Estimates, from a fitted model

Table. ML-estimated volume modulus [GPa].
Nd₅Ga₃ = 52
BeCo₂ = 188
TmSi₂Ir (space group No. 63) = 159
Mg₀.₉₈Ge₀.₀₂F₂ = 103
Pt₇O₁₂ (space group No. 55) = 235
iron germanium sulfide = 68
Ba₂Fe₀.₉₅Mn₀.₀₅ReO₆ (space group No. 225) = 152
Sn(W₃O₄)₂ = 166
cobalt pernitride = 230
HoPtO₄ = 196
Ru5As2 = 240
Cu₄O₅ = 121
Ni₇C₃ = 215
Sc₆Ge₅ = 96
MgAu₂S₄ = 54
BeV₂₇Ir₃ = 196
BaSi₄ = 57
CeSi3 (space group Pm-3m) = 93
Na₂Cu₃Au₂Cl₁₄ = 16.3
EuRu₂O₄ = 186
Se₆RhBr₂.₈₈Cl₀.₁₂ (space group No. 167) = 18.6
SbRhC4O7 = 17.4
Hf₃Al₂Fe₃O₁₂ = 177
CaSb₀.₉₂P₀.₀₈ = 42.5
Ta₅Br₂ = 73
TmSi₂Ru₃ = 201
In15Te3S = 37.3
Sr₀.₀₄Ca₃.₉₆Mg₃H₁₄ = 47.9
CsAlSe₂ = 15.8
HfTa₂Ga₄ = 150
AlBrO = 36.7
Ca₃Mn₃Cr₂O₁₂ (space group No. 230) = 140